Estimated by a model fitted to DFT

ML-estimated r2SCAN+rVV10 predicts that Im-3m Li(100) on Im-3m K(110) has a work of interfacial separation of 0.4 J m-2.
ML-estimated r2SCAN+rVV10 predicts that a Ni(001)/PbF2(111) (fluorite structure) stack (remark: this method failed a lab check: a work of adhesion's change between two substrates) has a work of separation (WoS) of 0.97 J m-2.
ML-estimated r2SCAN+rVV10 predicts that P63/mmc Mg(0001) on Pm-3m LuMg(111) has a work of interfacial separation of 1.81 J m-2.
ML-estimated r2SCAN+rVV10 predicts that the CaMoO4(101) [I4_1/a]/LiO(0001) [P6_3/mmc] interface has a work of interfacial separation of 1.21 J m-2.
ML-estimated r2SCAN+rVV10 predicts that Fm-3m Pd(111) on R-3m BaGeF6(10-10) (remark: this method failed a lab check: work of separation) has a work of interfacial separation of 0.35 J m-2.
ML-estimated r2SCAN+rVV10 gives the CaI2(0001) [P-3m1]/MoO3(100) [Pnma] interface a work of interfacial separation of 0.15 J m-2.
ML-estimated r2SCAN+rVV10 predicts that the VTc(110) [Pm-3m]/BaSnO3(110) [Pm-3m] interface (remark: this method failed a lab check: work of separation) has a work of interfacial separation of 2.91 J m-2.
ML-estimated r2SCAN+rVV10 predicts that the ThO2(110) [Fm-3m]/AlInP2(001) [P-4m2] [zincblende (100)] interface has a work of interfacial separation of 1.24 J m-2.
ML-estimated r2SCAN+rVV10 predicts that the FeB(001) [Pnma]/FeP2(101) [Pnnm] interface (remark: this method failed a lab check: work of separation) has a work of interfacial separation of 3.21 J m-2.
ML-estimated r2SCAN+rVV10 gives the Ag(100) [Fm-3m]/Rb2Se3(010) [Cmc2_1] interface (remark: this method failed a lab check: work of separation) a work of interfacial separation of 0.52 J m-2.
ML-estimated r2SCAN+rVV10 gives Ibam V6Si5(110) on R-3m PdCoO2(0001) a work of interfacial separation of 5.19 J m-2.
ML-estimated r2SCAN+rVV10 gives the Ti3O(0001) [P-31c]/Co2Al9(001) [P2_1/c] interface a work of interfacial separation of 4.11 J m-2.
ML-estimated r2SCAN+rVV10 gives the InGaP2(112) [P-4m2] [zincblende (110)]/PbTiO3(110) [Pm-3m] interface a work of interfacial separation of 1.37 J m-2.
ML-estimated r2SCAN+rVV10 predicts that Ti(0001) on Ta2C(0001) (anti-CdI2 structure) (remark: this method has passed no lab check, and failed one on pairs that react) has a work of separation (WoS) of 5.1 J m-2.
ML-estimated r2SCAN+rVV10 gives the Y2C(0001) [R-3m]/Hf3Al3C5(0001) [P6_3/mmc] interface a work of interfacial separation of 2.4 J m-2.
ML-estimated r2SCAN+rVV10 predicts that the PtGe2(110) [Pnnm]/WS2(0001) [P6_3/mmc] interface (remark: this method failed a lab check: work of separation) has a work of interfacial separation of 0.29 J m-2.
ML-estimated r2SCAN+rVV10 gives the Hf(10-11) [P6_3/mmc]/SnO2(101) [P4_2/mnm] interface (remark: this method failed a lab check: work of separation) a work of interfacial separation of 6.1 J m-2.
ML-estimated r2SCAN+rVV10 gives the MoO2(001) [P4_2/mnm]/Mo3Si(100) [Pm-3n] interface a work of interfacial separation of 3.38 J m-2.
ML-estimated r2SCAN+rVV10 predicts that the Mo2GaC(10-12) [P6_3/mmc]/Cr(100) [Im-3m] interface has a work of interfacial separation of 4.05 J m-2.
ML-estimated r2SCAN+rVV10 predicts that the LaZn(100) [Pm-3m]/BaAg5(11-21) [P6/mmm] interface has a work of interfacial separation of 1.94 J m-2.
ML-estimated r2SCAN+rVV10 gives the NbAs(101) [I4_1md]/CuTe(001) [Pmmn] interface a work of interfacial separation of 0.97 J m-2.
ML-estimated r2SCAN+rVV10 predicts that the Mo3Si(110) [Pm-3n]/SiO2(100) [P4_12_12] interface (remark: this method failed a lab check: work of separation) has a work of interfacial separation of 3.1 J m-2.
ML-estimated r2SCAN+rVV10 gives the NiAs(10-10) [P6_3/mmc]/HfS2(0001) [P-3m1] interface (remark: this method failed a lab check: work of separation) a work of interfacial separation of 0.28 J m-2.
ML-estimated r2SCAN+rVV10 gives the Cu(111) [Fm-3m]/NaNO3(0001) [R-3c] interface (remark: this method failed a lab check: work of separation) a work of interfacial separation of 0.37 J m-2.